ML estimates (not calculations):

With ML-HSE, we obtain for a monoclinic ZrPbTl2S4(11-1) slab (space group No. 15) (from the bulk band edges) an electron affinity of 3.3 eV. With ML-r²SCAN, we obtain for a tetragonal PtY2BaO5(101) slab (space group No. 127) (from the bulk band edges) an electron affinity of 1.4 eV. With ML-HSE, we obtain for a (210)-oriented surface of orthorhombic strontium metaantimonate (SrSb2O6) (space group No. 62) (from the bulk band edges) an electron affinity of 4.1 eV. With ML-HSE, we obtain for a monoclinic OsFeCa2O6(001) slab (space group No. 8) (from the bulk band edges) an electron affinity of 2.7 eV.